At the ML-r²SCAN level, an amorphous SiO₂/HfO₂ gate stack with 75% Mo–25% Bi oxide dipole layer (remark: a learned potential made the glass; this method failed a lab check; the HfO2 is largely crystalline) shows a ΔVt of -0.41 V.
At the ML-r²SCAN level, an amorphous SiO₂/HfO₂ gate stack with 10.9×10¹⁴ cations/cm² in its 50% Li–50% Ti oxide dipole layer (remark: a learned potential made the glass; this method failed a lab check; the HfO2 is largely crystalline) shows a ΔVt of -0.63 V.
According to ML-r²SCAN, an amorphous SiO₂/HfO₂ gate stack with 50% Sc–50% Zr oxide dipole layer (remark: a learned potential made the glass; this method failed a lab check; the HfO2 is largely crystalline) has a ΔVt of -0.09 V.
According to ML-r²SCAN, amorphous SiO2/HfO2 with an oxide layer of 50% La and 50% Sc, at 10.9×10¹⁴ cations/cm² (remark: a learned potential made the glass; this method failed a lab check; the HfO2 is largely crystalline) has a ΔVt of -0.42 V.
At the ML-r²SCAN level, an amorphous SiO₂/HfO₂ gate stack with 75% Te–25% Li oxide dipole layer (remark: a learned potential made the glass; this method failed a lab check; the HfO2 is largely crystalline) shows a ΔVt of -0.97 V.
According to ML-r²SCAN, an amorphous SiO₂/HfO₂ gate stack with 50% Li–50% Sr oxide dipole layer (remark: a learned potential made the glass; this method failed a lab check; the HfO2 is largely crystalline) has a ΔVt of -1.05 V.
According to ML-r²SCAN, an amorphous SiO₂/HfO₂ gate stack with 75% Ge–25% Na oxide dipole layer (remark: a learned potential made the glass; this method failed a lab check; the HfO2 is largely crystalline) has a ΔVt of -0.55 V.
At the ML-r²SCAN level, an amorphous SiO₂/HfO₂ gate stack with 75% Ca–25% Bi oxide dipole layer (remark: a learned potential made the glass; this method failed a lab check; the HfO2 is largely crystalline) shows a ΔVt of -0.92 V.
At the ML-r²SCAN level, an amorphous SiO₂/HfO₂ gate stack with 3.6×10¹⁴ cations/cm² in its BiO_x dipole layer (remark: a learned potential made the glass; this method failed a lab check; the HfO2 is largely crystalline) shows a ΔVt of -0.72 V.
According to ML-r²SCAN, an amorphous SiO₂/HfO₂ gate stack with 50% Ga–50% Ge oxide dipole layer (remark: a learned potential made the glass; this method failed a lab check; the HfO2 is largely crystalline) has a ΔVt of 0.07 V.
According to ML-r²SCAN, an amorphous SiO₂/HfO₂ gate stack with 75% Ag–25% B oxide dipole layer (remark: a learned potential made the glass; this method failed a lab check; the HfO2 is largely crystalline) has a ΔVt of -0.87 V.
At the ML-r²SCAN level, amorphous SiO2/HfO2 with an oxide layer of 50% Gd and 50% Tm (remark: a learned potential made the glass; this method failed a lab check; the HfO2 is largely crystalline) shows a ΔVt of -0.35 V.
At the ML-r²SCAN level, an amorphous SiO₂/HfO₂ gate stack with 75% Li–25% Ge oxide dipole layer (remark: a learned potential made the glass; this method failed a lab check; the HfO2 is largely crystalline) shows a ΔVt of -0.71 V.
According to ML-r²SCAN, amorphous SiO2/HfO2 with an oxide layer of 75% Na and 25% Ac (remark: a learned potential made the glass; this method failed a lab check; the HfO2 is largely crystalline) has a ΔVt of -1.41 V.
At the ML-r²SCAN level, an amorphous SiO₂/HfO₂ gate stack with 50% Ba–50% Ti oxide dipole layer (remark: a learned potential made the glass; this method failed a lab check; the HfO2 is largely crystalline) shows a ΔVt of -0.78 V.
According to ML-r²SCAN, amorphous SiO2/HfO2 with an oxide layer of 75% U and 25% Ag (remark: a learned potential made the glass; this method failed a lab check; the HfO2 is largely crystalline) has a ΔVt of -0.37 V.
At the ML-r²SCAN level, an amorphous SiO₂/HfO₂ gate stack with 75% Ti–25% Cs oxide dipole layer (remark: a learned potential made the glass; this method failed a lab check; the HfO2 is largely crystalline) shows a ΔVt of -0.65 V.
According to ML-r²SCAN, an amorphous SiO₂/HfO₂ gate stack with 75% La–25% Ca oxide dipole layer (remark: a learned potential made the glass; this method failed a lab check; the HfO2 is largely crystalline) has a ΔVt of -0.74 V.
At the ML-r²SCAN level, amorphous SiO2/HfO2 with an oxide layer of 75% Ga and 25% Y (remark: a learned potential made the glass; this method failed a lab check; the HfO2 is largely crystalline) shows a ΔVt of -0.03 V.
At the ML-r²SCAN level, an amorphous SiO₂/HfO₂ gate stack with 50% Al–50% La oxide dipole layer (remark: a learned potential made the glass; this method failed a lab check; the HfO2 is largely crystalline) shows a ΔVt of -0.35 V.
According to ML-r²SCAN, an amorphous SiO₂/HfO₂ gate stack with 75% B–25% Eu oxide dipole layer (remark: a learned potential made the glass; this method failed a lab check; the HfO2 is largely crystalline) has a ΔVt of -0.27 V.
At the ML-r²SCAN level, an amorphous SiO₂/HfO₂ gate stack with 75% Cs–25% Nb oxide dipole layer (remark: a learned potential made the glass; this method failed a lab check; the HfO2 is largely crystalline) shows a ΔVt of -1.73 V.
At the ML-r²SCAN level, an amorphous SiO₂/HfO₂ gate stack with 75% Sc–25% Li oxide dipole layer (remark: a learned potential made the glass; this method failed a lab check; the HfO2 is largely crystalline) shows a ΔVt of -0.41 V.
According to ML-r²SCAN, an amorphous SiO₂/HfO₂ gate stack with 75% Dy–25% Gd oxide dipole layer (remark: a learned potential made the glass; this method failed a lab check; the HfO2 is largely crystalline) has a ΔVt of -0.40 V.
At the ML-r²SCAN level, amorphous SiO2/HfO2 with an oxide layer of 50% Al and 50% Tm (remark: a learned potential made the glass; this method failed a lab check; the HfO2 is largely crystalline) shows a ΔVt of -0.09 V.
At the ML-r²SCAN level, amorphous SiO2/HfO2 with an oxide layer of 50% Ba and 50% P (remark: a learned potential made the glass; this method failed a lab check; the HfO2 is largely crystalline) shows a ΔVt of -0.85 V.
According to ML-r²SCAN, amorphous SiO2/HfO2 with an oxide layer of 50% Rb and 50% Tb (remark: a learned potential made the glass; this method failed a lab check; the HfO2 is largely crystalline) has a ΔVt of -1.21 V.
At the ML-r²SCAN level, an amorphous SiO₂/HfO₂ gate stack with 75% Ba–25% Li oxide dipole layer (remark: a learned potential made the glass; this method failed a lab check; the HfO2 is largely crystalline) shows a ΔVt of -1.30 V.
At the ML-r²SCAN level, amorphous SiO2/HfO2 with an oxide layer of Zr, at 10.9×10¹⁴ cations/cm² (remark: a learned potential made the glass; this method failed a lab check; the HfO2 is largely crystalline) shows a ΔVt of -0.09 V.
According to ML-r²SCAN, an amorphous SiO₂/HfO₂ gate stack with 3.6×10¹⁴ cations/cm² in its YO_x dipole layer (remark: a learned potential made the glass; this method failed a lab check; the HfO2 is largely crystalline) has a ΔVt of -0.39 V.
At the ML-r²SCAN level, amorphous SiO2/HfO2 with an oxide layer of Bi (remark: a learned potential made the glass; this method failed a lab check; the HfO2 is largely crystalline) shows a ΔVt of -0.72 V.
According to ML-r²SCAN, an amorphous SiO₂/HfO₂ gate stack with 75% Ag–25% Ga oxide dipole layer (remark: a learned potential made the glass; this method failed a lab check; the HfO2 is largely crystalline) has a ΔVt of -0.80 V.